A fitted model's guesses for possibly hypothetical materials (not simulated directly)

According to ML-r²SCAN+rVV10 and r²SCAN, rhombohedral RbDySe2 (#166) has a polaronic binding energy of a hole of 51 meV.
According to ML-r²SCAN, rhombohedral RbSn2O3 (#166) has a polaronic binding energy of a hole of 115 meV.
According to ML-r²SCAN, monoclinic H3PO2 (#5) has a polaronic binding energy of a hole of 317 meV.
According to ML-r²SCAN, orthorhombic K2LiCoH6 (#58) has a polaronic binding energy of a hole of 493 meV.